Approximate values: calculated results with some random noise added.

At the approximate hybrid DFT (HSE06) level, the highest saddle-point energy for solute jumps for O migration by the vacancy mechanism in GaN (P63mc, wurtzite, on N's site, paired with a vacancy of N, charge +2) (remark: The guest and the vacancy have formal charges of one sign, so they may repel, and be kept together only by the definition) is 4.10 eV.
Turning to the Hf–vacancy pair moving on the Sn sublattice in rutile O2Sn (P42/mnm, tetragonal, q = -4) (remark: r2SCAN's barrier changed by -0.36 eV from the smaller supercell to the larger, so it may not be converged in the cell's size), the approximate hybrid DFT (HSE06) highest saddle-point energy for solute jumps amounts to 2.37 eV.
At the approximate hybrid DFT (HSE06) level, the highest saddle-point energy for solute jumps for C migration by the vacancy mechanism in TiO2 (I41/amd, anatase, on O's site, paired with a vacancy of O, charge 0) is 1.2 eV.
Entry for the Zr–vacancy pair moving on the Al sublattice in wurtzite AlN (P63mc, hexagonal, q = -2): approximate hybrid DFT (HSE06) highest saddle-point energy for solute jumps = 1.3 eV.
This section concerns the Se–vacancy pair moving on the As sublattice in zinc-blende AsGa (F-43m, cubic, q = +2) (remark: The guest and the vacancy have formal charges of one sign, so they may repel, and be kept together only by the definition), whose highest saddle-point energy for solute jumps in approximate DFT (r2SCAN) is 1.95 eV.
Using approximate DFT (r2SCAN), we find that the highest saddle-point energy for solute jumps for the Ca–vacancy pair moving on the Ga sublattice in β-Ga2O3 (C2/m, monoclinic, q = -4) (remark: The guest and the vacancy have formal charges of one sign, so they may repel, and be kept together only by the definition; In r2SCAN a form with the empty site further from the guest, or the host further rearranged, lies up to 0.5 eV below the lowest compact form; The r2SCAN search in 90 sites also met a path whose top is at only about 1.8 eV) is 1.21 eV.
The approximate DFT (r2SCAN) number for the highest saddle-point energy for solute jumps of the Mn–vacancy pair moving on the W sublattice in bcc W (Im-3m, cubic) is 1.20 eV.
Note that the approximate DFT (r2SCAN) highest saddle-point energy for solute jumps for the Ta–vacancy pair moving on the Zr sublattice in monoclinic O2Zr (P21/c, monoclinic, q = -3) is about 2.4 eV.
Going by approximate DFT (r2SCAN), the highest saddle-point energy for solute jumps for N migration by the vacancy mechanism in SnO (P4/nmm, tetragonal, on O's site, paired with a vacancy of O, charge +1) should be 1.3 eV.
For Ge migration by the vacancy mechanism in Si (Fd-3m, diamond-cubic, on Si's site, paired with a vacancy of Si, charge 0), the highest saddle-point energy for solute jumps at the approximate hybrid DFT (HSE06) level of theory is 0.23 eV.
System: the F–vacancy pair moving on the O sublattice in bixbyite O3Sc2 (Ia-3, cubic, q = +1) (remark: At the highest saddle the closed shell isn't the lowest electronic state); functional: approximate DFT (r2SCAN); highest saddle-point energy for solute jumps: 2.1 eV.
In the case of the O–vacancy pair moving on the C sublattice in 4H-CSi (P63mc, hexagonal, q = +2), the highest saddle-point energy for solute jumps from approximate hybrid DFT (HSE06) is about 2.44 eV.
For the highest saddle-point energy for solute jumps for the Ag–vacancy pair moving on the Ti sublattice in hcp Ti (P63/mmc, hexagonal), the approximate DFT (r2SCAN) value is about 1.07 eV.
This section concerns La migration by the vacancy mechanism in ZrO2 (P21/c, monoclinic, on Zr's site, paired with a vacancy of Zr, charge -5), whose highest saddle-point energy for solute jumps in approximate DFT (r2SCAN) is 2.94 eV.
The highest saddle-point energy for solute jumps obtained with approximate DFT (r2SCAN) for the vanadium–vacancy pair moving on the Ru sublattice in hcp Ru (P63/mmc, hexagonal) is about 1.0 eV.
With exchange and correlation described by approximate DFT (r2SCAN), the highest saddle-point energy for solute jumps for the B–vacancy pair moving on the Si sublattice in fluorite-type CoSi2 (Fm-3m, cubic) is 1.5 eV.
We report the approximate DFT (r2SCAN) highest saddle-point energy for solute jumps for the Ru–vacancy pair moving on the W sublattice in bcc W (Im-3m, cubic) as about 1.2 eV.
